Surrogate-model predictions for materials that may not exist (not first-principles results)

Rb4AgCl5 in P3m1, trigonal | ML-HSE06 | estimated band gap 4.11 eV
TlCuHoS3 in P2_1/m, monoclinic | ML-HSE06 (remark: 4f levels left out) | estimated band gap 0.00 eV
K4SCl2 in I4_1/amd, tetragonal | ML-DD-r2SCANH with spin-orbit coupling | estimated band gap 5.08 eV
SrHf4(PO4)6 in R-3 | ML-HSE06 | estimated band gap 7.13 eV
Zr2NbSb3O14 in R3m | ML-HSEsol | estimated band gap 4.24 eV
Fr2WBr6 in Fm-3m, cubic | ML-HSE06 | estimated band gap 1.29 eV
RbBiO2 in C2/c | an ML model of an optimally tuned hybrid with spin-orbit coupling | estimated band gap 3.84 eV
Sr7MgNi7RuC16 in P-1, triclinic | ML-HSE06 | estimated band gap 0.40 eV
B4TeSeO12 in I4_1/amd, tetragonal | ML-DD-r2SCANH with spin-orbit coupling | estimated band gap 5.95 eV
CaZnN in P4_2/mmc, tetragonal | ML-HSE06 | estimated band gap 0.00 eV
NaCr3S5 in Pm | ML-HSE06 | estimated band gap 2.11 eV
Nd2TiVO6 in P2_1/c, monoclinic | ML-DD-r2SCANH with spin-orbit coupling (remark: 4f levels left out) | estimated band gap 1.59 eV